{"compound": "TlIn3Al8P12", "space_group": "P1", "method": "ML-DFT-r2SCAN", "bulk elastic modulus [GPa]": 81}
{"compound": "TlSeCl", "space_group": "Pnnm", "method": "ML-DFT-r2SCAN", "heat of formation [eV per atom]": -0.7}